Surrogate-model predictions

Q: What does ML-predicted HSE06 give for the F interstitial directly beside one S atom in place of a host O atom in α-quartz SiO2?
A: The binding energy (positive if they attract) (S_O(0) + F_i(-1) → S_O–F_i(-1)) is 0.57 eV.

Q: What does ML-HSE06 give for an interstitial K atom and the O-on-N substitution side by side in β-Si3N4 (remark: shallow levels aren't counted)?
A: The CBM-referenced depth of ε(0/-2) is 1.35 eV.